Surrogate-model predictions for materials that may not exist

* interface between Na(110) and CdF2(111): ML-r²SCAN+rVV10 (remark: this method failed a lab check) work of separation 1.06 J/m^2
* Fm-3m NaF(100) on Fm-3m Na2Te(111): ML-r²SCAN+rVV10 with HSE06 band edges valence band offset ΔEv (positive if lower in Na2Te) -4.46 eV
* AgBe2AlTe4 (space group I-4, no. 82), temperature: 300: ML-r2SCAN meta-GGA mean κ_lat at 300 K with no phonon–isotope scattering (r2SCAN phonon BTE) 6.8 W m⁻¹ K⁻¹
* body-centered cubic Ge (space group Im-3m, no. 229), isolated La impurity: ML-r2SCAN meta-GGA solution energy relative to the elemental solute -0.19 eV